Estimates for ideal, clean interfaces

{"formula": "Pm-3m ZrRh3(110) on Pm-3m BaNbO3(110)", "xc": "ML-predicted r²SCAN+rVV10", "work of interfacial separation [J m-2]": 2.66}
{"formula": "trigonal Ti6O(10-10) on top of rhombohedral PtTe(0001)", "xc": "ML-predicted r²SCAN+rVV10", "work of interfacial separation [J m-2]": 2.64}
{"formula": "hexagonal Co(10-10) on top of cubic ThN(100)", "xc": "ML-predicted r²SCAN+rVV10", "work of interfacial separation [J m-2]": 2.95}
{"formula": "tetragonal BaNb7O9(001) on top of hexagonal Hf(10-11)", "xc": "ML-predicted r²SCAN+rVV10", "work of interfacial separation [J m-2]": 2.84}